Within ML-r2SCAN+rVV10, C2/m MgV2O6(001) covered by I4/mmm Rb2HgO2(001) is found to have an interfacial dipole shift of -2.2 eV. P2/c ScNbO4(010) covered by P42/nmc HgI2(001) was studied in ML-r2SCAN+rVV10, where its interfacial dipole shift equals -0.3 eV. Within ML-r2SCAN+rVV10, Pnma IrSi(010) on R-3m RbNdO2(0001) is found to have an interfacial dipole shift of 3.3 eV. Within ML-r2SCAN+rVV10, Pm-3m CsAu(110) on F-43m ZnTe(110) is found to have an interfacial dipole shift of -2.0 eV. I41/a NbO2(101) covered by Fm-3m PbTe(111) was studied in ML-r2SCAN+rVV10, where its interfacial dipole shift equals 0.2 eV. Within ML-r2SCAN+rVV10, Fm-3m Pd(111) on Pc Ag2ZnSiS4(010) is found to have an interfacial dipole shift of 0.1 eV. Within ML-r2SCAN+rVV10, P4/nmm BiOBr(001) covered by Pnma SrHfO3(010) is found to have an interfacial dipole shift of 0.2 eV. Fm-3m NaI(110) covered by Fm-3m Ir(110), fit 3 was studied in ML-r2SCAN+rVV10, where its interfacial dipole shift equals 1.5 eV. R-3m TlSbTe2(10-14) covered by C2/m Al2O3(100) was studied in ML-r2SCAN+rVV10, where its interfacial dipole shift equals 0.1 eV. Within ML-r2SCAN+rVV10, P42/mmc PtS(101) covered by Fm-3m Ir(100) is found to have an interfacial dipole shift of 0.5 eV. Within ML-r2SCAN+rVV10, Pnma GdScO3(110) covered by Pnma YScO3(001) is found to have an interfacial dipole shift of 0.8 eV. F-43m AlSb(100) on P212121 As2O5(100) was studied in ML-r2SCAN+rVV10, where its interfacial dipole shift equals -1.0 eV. R-3m RbDyO2(0001) covered by Pnma Ru2Si(100), fit 2 was studied in ML-r2SCAN+rVV10, where its interfacial dipole shift equals 3.0 eV. Fm-3m PbTe(100) on P63/mmc MoSe2(0001) was studied in ML-r2SCAN+rVV10, where its interfacial dipole shift equals -0.1 eV. Within ML-r2SCAN+rVV10, I41/a ZrGeO4(001) covered by P63mc ZnS(10-10) [4H polytype] is found to have an interfacial dipole shift of 0.6 eV. R-3m Bi2Te2Se(0001) covered by P-3m1 Ge2Sb2Te5(0001) was studied in ML-r2SCAN+rVV10, where its interfacial dipole shift equals 0.0 eV. Within ML-r2SCAN+rVV10, P-3m1 La2O3(0001) on I4/mmm La2O2Te(101), fit 4 is found to have an interfacial dipole shift of 0.8 eV. Within ML-r2SCAN+rVV10, Pm-3m SrThTe3(100) covered by Fm-3m KF(100) is found to have an interfacial dipole shift of -2.4 eV. Within ML-r2SCAN+rVV10, Fd-3m Ag2MoO4(111) covered by Imma SiB3(110) is found to have an interfacial dipole shift of -0.2 eV. Within ML-r2SCAN+rVV10, I4/mmm Rb2HgO2(001) covered by Fm-3m Pd(100) is found to have an interfacial dipole shift of 2.4 eV. P-3m1 Mg3Sb2(0001) covered by Fm-3m Ag(111) was studied in ML-r2SCAN+rVV10, where its interfacial dipole shift equals 1.4 eV. Within ML-r2SCAN+rVV10, R-3m SnSb2Te4(0001) covered by P21/c LaTaO4(001) is found to have an interfacial dipole shift of -0.1 eV. Cmcm SnSe(010) covered by P-3m1 CaI2(0001) was studied in ML-r2SCAN+rVV10, where its interfacial dipole shift equals -0.2 eV. Within ML-r2SCAN+rVV10, P63/mmc MoSe2(0001) on I41/amd CaCrO4(100) is found to have an interfacial dipole shift of -0.2 eV.